Machine-learning estimates, not calculations

{"formula": "SnO2", "sg": "P42/mnm", "case": "Zr migration by the interstitial mechanism, rutile, charge +2", "xc": "surrogate HSE06", "rate-limiting migration barrier [eV]": 1.52}
{"formula": "AlN", "sg": "P63mc", "case": "P in interstitial configuration carrying total charge +1, wurtzite", "xc": "estimated HSE06", "migration barrier [eV]": 1.3}
{"formula": "ZrO2", "sg": "P21/c", "case": "Si interstitial, q = -2, monoclinic", "xc": "ML-estimated r2SCAN", "rate-limiting migration barrier [eV]": 1.94}
{"formula": "CdTe", "case": "diffusing Sb interstitials in the +1 charge state, zinc-blende", "xc": "ML-estimated r2SCAN", "kinetic barrier to long-range diffusion [eV]": 0.55}